Predictions of a model fitted to DFT for materials that may not exist:

Rh$_{2}$ScAs (space group No. 225)
functional: ML-r²SCAN
predicted band gap: 0.0 eV

Sc$_{5}$Si$_{3}$ (space group No. 193), (0001) face
functional: ML-r²SCAN
surface formation energy: 1.4 J/m^2

Pb(111)/Pd$_{2}$Si(11$\bar{2}$1) (Fe2P structure)
functional: ML-r2SCAN+rVV10
remark: this method failed a lab check
interface separation energy: 1.6 J/m^2

P6/mmm TaB2(0001) on P63/mmc Zr3Al3C5(0001)
functional: ML-r2SCAN+rVV10
remark: this method failed a lab check
work of separation per unit area: 3.9 J/m^2

ZnCdMgO$_{3}$ (space group No. 2)
functional: ML-r²SCAN
total (electronic + ionic) dielectric constant: 9

Sn$_{3}$Lu$_{4}$O$_{12}$ (space group No. 164)
functional: ML-HSE06
electronic dielectric constant: 3.9

CaTiO$_{3}$(0001) (R$\bar{3}$) with a BaAu$_{2}$P$_{4}$(001) (Fddd) overlayer
functional: ML-r2SCAN+rVV10
remark: this method failed a lab check
work of separation per unit area: 0.8 J/m^2

Ga$_{2}$OCl$_{4}$ (space group No. 14), (001) face
functional: ML-r²SCAN
ionisation energy: 8.3 eV

HfCo on SiGe(001)
functional: ML-r2SCAN with HSE06 band edges
remark: this method failed a lab check
electron injection barrier: 0.5 eV

Mo12Co17 (space group R3m), (0001) surface
functional: ML-r²SCAN
WF: 4.6 eV

amorphous 70.9In$_{2}$O$_{3}$–23.9SnO$_{2}$–5.1SiO$_{2}$ (mol%)
functional: ML-r²SCAN
remark: a learned potential made the glass
static k value: 16

NiLi$_{3}$CsAs$_{2}$ (space group No. 2)
functional: ML-GGA-PBEsol
formation energy: -0.5 eV/atom

CsWAsO₆ (space group Ima2, No. 46)
functional: ML-HSE06 with spin-orbit coupling where it matters
CBM effective mass: 1.4 m_e

InLaTe$_{2}$ (space group No. 166)
functional: ML-HSEsol
remark: without LO-TO splitting
top zone-centre optical mode: 139 1/cm

Ga$_{2}$Ca$_{3}$N$_{4}$ (space group No. 15), nitrogen-site carbon
functional: ML-HSE06
remark: further charges may be stable
(0/−) charge transition level above the VBM: 1.0 eV

Sn$_{2}$Ba$_{6}$GeTe$_{6}$S$_{6}$ (space group No. 13)
functional: ML-r2SCAN and r2SCAN+rVV10
total (electronic + ionic) dielectric constant: 13

SrSe(100) (Fm$\bar{3}$m)/CdTe(110) (F$\bar{4}$3m) heterojunction, lattice match 2
functional: ML-r2SCAN+rVV10 with HSE06 band edges
VBO (SrSe − CdTe): -0.5 eV

CuGd$_{3}$O$_{6}$ (space group No. 148), interchange of one Cu atom and one Gd atom, charge: 0
functional: ML-r2SCAN+U
formation energy of a close antisite pair: 1.6 eV

Bi$_{2}$LiNaSe$_{4}$ (space group No. 10)
functional: ML-r2SCAN+rVV10
effective mass (holes): 0.6 m_e

InAs(110) (F$\bar{4}$3m)/AuBr(001) (P4$_{2}$/ncm) heterojunction
functional: ML-r2SCAN+rVV10 with HSE06 band edges
VBO (InAs − AuBr): 0.8 eV

CoTl$_{2}$Cl$_{4}$ (space group No. 139)
functional: ML-r2SCAN+U+rVV10
effective mass (holes): 2.1 m_e

RbIn5S8 (space group C2/m)
functional: ML-HSE06
predicted band gap: 2.3 eV

amorphous Si$_{0.73}$Zr$_{0.27}$O$_{1.53}$N$_{0.313}$
functional: ML-r2SCAN+rVV10
remark: a learned potential made the glass
density: 3.2 g/cm³

Ge$_{9}$Te$_{2}$ (space group No. 155), (11$\bar{2}$0) face
functional: ML-r2SCAN+rVV10
WF: 4.6 eV